ML estimates for real and hypothetical materials (not simulated directly)

With ML-r²SCAN+rVV10, we obtain for bilayer Cu2S3O10 (remark: this method failed a lab check) a work of separation W_sep of 0.27 J/m2.